Rough figures, taken from calculations and perturbed at random

{"formula": "beta-Ga2O3", "case": "carbon in place of one oxygen atom paired with germanium in place of one gallium atom", "xc": "approximate HSE06", "binding energy, neutral complex from neutral partners [eV]": 1.81}
{"formula": "Si", "sg": "Fd-3m", "case": "vacancy-assisted S on Si sites (with V_Si) in charge state 0, diamond-cubic", "xc": "approximate r2SCAN", "remark": "By r2SCAN's final energies the form with 2 unpaired electrons is 0.03 eV lower, but its own barrier failed a test; By HSE06's final energies the form with 2 unpaired electrons is 0.12 eV lower, but its own barrier failed a test", "migration enthalpy (in all three dimensions) [eV]": 2}
{"formula": "theta-Al2O3", "case": "nitrogen at an oxygen site paired with a missing oxygen atom", "xc": "approximate HSE06", "remark": "a lower state of N_O–v_O(+2) may be missing", "location of ε(+2/+1) above the valence band edge [eV]": 1.26}
{"formula": "4H-SiC", "sg": "P63mc", "case": "S at a C site beside substitutional N on the C sublattice", "xc": "approximate HSE06", "transition level above valence band (+3/+2) [eV]": 1.95}
{"formula": "wurtzite GaN", "case": "Mg on Ga's site next to Mg on Ga's site", "xc": "approximate HSE06", "charge-conserving binding energy for Mg_Ga(-1) + Mg_Ga(0) → Mg_Ga–Mg_Ga(-1) [eV]": 0.28}
{"formula": "monoclinic HfO2", "case": "N_O-Ti_Hf pair", "xc": "approximate HSE06", "-2/-3 ionization level above the VBM [eV]": 6.1}
{"formula": "h-BN", "case": "nearest-neighbor pair of the B vacancy and C at a B site", "xc": "approximate HSE06", "remark": "v_B can rearrange into a lower defect", "energy released by the reaction C_B(+1) + v_B(-1) → C_B–v_B(0) [eV]": 1.84}
{"formula": "zinc-blende ZnS", "case": "substitutional Na on the Zn site adjacent to the S vacancy", "xc": "approximate HSE06", "energy gain upon Na_Zn(-1) + v_S(+2) → Na_Zn–v_S(+1) [eV]": 1.09}
{"formula": "rock-salt MgO", "case": "Na on the Mg sublattice adjacent to the Li_Mg substitutional defect", "xc": "approximate HSE06", "binding energy (attraction positive) for Li_Mg(0) + Na_Mg(0) → Li_Mg–Na_Mg(0) [eV]": 0.34}
{"formula": "low quartz (SiO2)", "case": "gallium on the silicon site beside arsenic at a silicon site", "xc": "approximate HSE06", "ε(+1/0) referenced to the valence band edge [eV]": 0.52}
{"formula": "ZrO2", "sg": "P21/c", "case": "+2 state of interstitially diffusing Mg, monoclinic", "xc": "approximate r2SCAN", "energy barrier for diffusion (excluding formation) (in all three dimensions) [eV]": 2.65}
{"formula": "zinc-blende SiGe", "case": "P substituting for Ge and Sn on the Ge sublattice on neighbouring sites, an ordered alloy", "xc": "approximate HSE06", "remark": "P_Ge–Sn_Ge(+1) can rearrange into a lower defect; Sn_Ge(0) can rearrange into a lower defect", "binding energy for P_Ge(+1) + Sn_Ge(0) → P_Ge–Sn_Ge(+1) [eV]": -0.51}
{"formula": "hexagonal La2O3", "sg": "P-3m1", "case": "nearest-neighbor pair of a vacant O site and F at an O site", "xc": "approximate HSE06", "+1/-1 transition level relative to the CBM (downward) [eV]": 0.53}
{"formula": "zinc-blende GaAs", "case": "Sn substituting for Ga paired with Sn on the Ga sublattice at nearest-neighbour distance", "xc": "approximate HSE06", "binding energy (positive if they attract) (Sn_Ga(+1) + Sn_Ga(+1) → Sn_Ga–Sn_Ga(+2)) [eV]": -0.19}
{"formula": "wurtzite ZnO", "case": "Ga_Zn substitution next to Ga replacing a Zn atom", "xc": "approximate HSE06", "binding energy for all-neutral constituents [eV]": -0.38}
{"formula": "anatase TiO2", "sg": "I41/amd", "case": "F in place of one O atom paired with substitutional N on the O sublattice", "xc": "approximate HSE06", "pair binding energy at total charge 0 [eV]": 0.42}